Predictions of a model fitted to DFT for materials that may not exist (not calculations)

Calculations on Fm-3m Al(100) on Pnma ScAlO3(001), fit 2 with ML-r²SCAN+rVV10 (remark: this method failed a lab check) yield a work of separation (WoS) of 1.30 J/m2.
Calculations on PrOCl (001)/In2O3 (100), coincidence cell 3 with ML-r²SCAN+rVV10 (remark: this method failed a lab check) yield a work of separation (WoS) of 0.94 J/m2.
With ML-r²SCAN+rVV10, we obtain for RhF3 (01-12)/YIr2 (110) (remark: this method failed a lab check) a work of separation (WoS) of 3.52 J/m2.
Calculations on YMg (111)/CuInS2 (101) with ML-r²SCAN+rVV10 (remark: this method failed a lab check) yield a work of separation (WoS) of 3.20 J/m2.
With ML-r²SCAN+rVV10, we obtain for AuBr (001)/CuGaS2 (101) (remark: this method failed a lab check) a work of separation (WoS) of 0.20 J/m2.
Calculations on Al (111)/BaTiF6 (10-10) with ML-r²SCAN+rVV10 (remark: this method failed a lab check) yield a work of separation (WoS) of 0.29 J/m2.
Calculations on P21/m HfSe3(001) on R3m Sb2TeSe2(0001) with ML-r²SCAN+rVV10 (remark: this method failed a lab check) yield a work of separation (WoS) of 0.28 J/m2.
Calculations on Fd-3m Ti2C(100) on Pna21 MgGeN2(010) with ML-r²SCAN+rVV10 (remark: this method failed a lab check) yield a work of separation (WoS) of 3.31 J/m2.
With ML-r²SCAN+rVV10, we obtain for PdSe (001)/CaHBr (001) (remark: this method failed a lab check) a work of separation (WoS) of 0.35 J/m2.
Calculations on NbIr3 (111)/ZrSe2 (0001) with ML-r²SCAN+rVV10 (remark: this method failed a lab check) yield a work of separation (WoS) of 1.42 J/m2.
Calculations on CaZn2As2 (0001)/trigonal La2O3 (0001) with ML-r²SCAN+rVV10 (remark: this method failed a lab check) yield a work of separation (WoS) of 0.92 J/m2.
Calculations on ZnF2 (101)/hexagonal MoTe2 (0001) with ML-r²SCAN+rVV10 (remark: this method failed a lab check) yield a work of separation (WoS) of 0.36 J/m2.
Calculations on Sn (100)/Ba2In2O5 (100) with ML-r²SCAN+rVV10 (remark: this method failed a lab check) yield a work of separation (WoS) of 1.93 J/m2.
With ML-r²SCAN+rVV10, we obtain for NiSi2 (111)/K3As (0001) (remark: this method failed a lab check) a work of separation (WoS) of 0.69 J/m2.
With ML-r²SCAN+rVV10, we obtain for NaBr (100)/Cu3VSe4 (100) (remark: this method failed a lab check) a work of separation (WoS) of 0.57 J/m2.
With ML-r²SCAN+rVV10, we obtain for CoSi (100)/CrB (010) (remark: this method failed a lab check) a work of separation (WoS) of 4.80 J/m2.
With ML-r²SCAN+rVV10, we obtain for TaAs (001)/InP (110) (remark: this method failed a lab check) a work of separation (WoS) of 2.95 J/m2.
With ML-r²SCAN+rVV10, we obtain for Cu3Al (100)/tetragonal GeO2 (100) (remark: this method failed a lab check) a work of separation (WoS) of 1.41 J/m2.
Calculations on R-3m PtTe(0001) on Pm-3m YbHg(110) with ML-r²SCAN+rVV10 (remark: this method failed a lab check) yield a work of separation (WoS) of 1.37 J/m2.
With ML-r²SCAN+rVV10, we obtain for K2S3 (010)/TlAlF4 (001) (remark: this method failed a lab check) a work of separation (WoS) of 0.42 J/m2.
With ML-r²SCAN+rVV10, we obtain for Ba3W2O9 (11-20)/AlN (10-10) (remark: this method failed a lab check) a work of separation (WoS) of 1.21 J/m2.
Calculations on Mg (0001)/InGaSb2 (001) [zincblende (100)] with ML-r²SCAN+rVV10 (remark: this method failed a lab check) yield a work of separation (WoS) of 0.93 J/m2.
Calculations on P63/mmc Ta2GaC(0001) on F-43m BAs(110) with ML-r²SCAN+rVV10 (remark: this method failed a lab check) yield a work of separation (WoS) of 3.52 J/m2.
Calculations on Ba4As2O (001)/ZnAs2 (100) with ML-r²SCAN+rVV10 (remark: this method failed a lab check) yield a work of separation (WoS) of 0.76 J/m2.